{"compound": "CaLaSiI3", "space_group": "P-3m1", "system": "(0001) surface", "method": "ML-DFT-r2SCAN", "ionization energy [eV]": 4.72}
{"compound": "amorphous Si56Sr22Ti22 oxide", "method": "ML-DFT-r2SCAN", "remark": "a learned potential made the glass", "formation energy [eV/atom]": -3.08}
{"compound": "Co8Ga7AlSi8O40", "space_group": "Pc", "method": "ML-DFT-r2SCAN", "formation energy [eV/atom]": -2.19}
{"compound": "ReY gate on HfSiO4", "method": "ML-DFT-r2SCAN", "remark": "a learned potential made the glass; this method failed a lab check", "effective work function [eV]": 3.70}
{"compound": "Nb5In6Ga4", "space_group": "R3m", "system": "(0001) surface", "method": "ML-RPBE", "adsorption energy of O by RPBE [eV]": -0.09}
{"compound": "amorphous Te13Se87", "method": "ML-r²SCAN with HSE06's shift", "remark": "a learned potential made the glass; this method failed a lab check", "predicted Tauc gap [eV]": 1.20}
{"compound": "GaNa3K6Sb4", "space_group": "P63/mmc", "system": "vanadium on the antimony site", "method": "ML-DFT-HSE06", "remark": "further charges may be stable", "transition level above valence band (0/-1) [eV]": 1.18}
{"compound": "InGeO3", "space_group": "P-31m", "system": "fluorine on the oxygen site (FO), at the allowed chemical potentials that minimize its formation energy", "method": "ML-r²SCAN with HSE06 band edges", "remark": "further charges may be stable", "formation energy with Fermi level in mid gap [eV]": -0.13}
{"compound": "Fe4TiSc", "space_group": "F-43m", "method": "ML-r²SCAN, quasi-harmonic to first order", "mean linear thermal expansion at 300 K by r2SCAN [10⁻⁶/K]": 9.7}
{"compound": "Li4Al4Si2Nb4WO25", "space_group": "P1", "method": "ML-DFT-r2SCAN", "electronic permittivity": 3.92}
{"compound": "Y2Be3Se6", "space_group": "R3", "method": "ML-DFT-r2SCAN", "electronic permittivity by r2SCAN": 6.07}
{"compound": "LaGe on Ge (111)", "method": "ML-DFT-r2SCAN", "interface energy [J/m²]": 0.39}
{"compound": "amorphous La0.64Ta0.36O1.86", "method": "ML-r²SCAN+rVV10", "remark": "a learned potential made the glass", "density [g/cm³]": 7.03}
{"compound": "Sr2CoMnO6", "space_group": "I4/mmm", "method": "ML-DFT-r2SCAN", "bulk modulus [GPa]": 163}
{"compound": "AlSnO4As", "space_group": "Pnma", "method": "ML-DFT-r2SCAN", "remark": "without LO-TO splitting", "highest zone-center phonon frequency [cm-1]": 851}
{"compound": "Ca2MnVO6", "space_group": "P21/m", "system": "neutral O vacancy, O-rich", "method": "ML-r²SCAN+U", "formation energy [eV]": 2.41}
{"compound": "(10-10) Bi3In3Y10 surface", "space_group": "P-62m", "method": "ML-DFT-r2SCAN", "adsorption energy of H by r2SCAN [eV]": -1.23}
{"compound": "Al7ScP8", "space_group": "P-4m2", "method": "ML-DFT-r2SCAN", "remark": "without LO-TO splitting", "highest zone-center phonon frequency [cm-1]": 464}
{"compound": "(110) RuTa4C4 surface", "space_group": "I4/m", "method": "ML-RPBE", "adsorption energy of COOH by RPBE [eV]": -1.23}
{"compound": "cubic HfPdSn (110)/monoclinic TiS3 (10-1), fit 2", "method": "ML-r²SCAN+rVV10 with HSE06 band edges", "valence offset (film less substrate) [eV]": 0.33}
{"compound": "NbRuTe4 homobilayer", "method": "ML-r²SCAN+rVV10", "remark": "this method failed a lab check", "work of separation [J/m²]": 0.372}
{"compound": "Si0.9375Ge0.0625/Si0.875Ge0.09375W0.03125 interface, pseudomorphic on Si0.375Ge0.625(001)", "method": "ML-HSE06+SOC", "remark": "this method failed a lab check", "hole barrier from the first layer into the second [eV]": -0.02}
{"compound": "V3LuO9", "space_group": "C2221", "method": "ML-DFT-r2SCAN", "mean electron effective mass [m_e]": 2.8}
{"compound": "AuGa7B24O48", "space_group": "C2", "method": "ML-DFT-r2SCAN", "bulk modulus [GPa]": 69}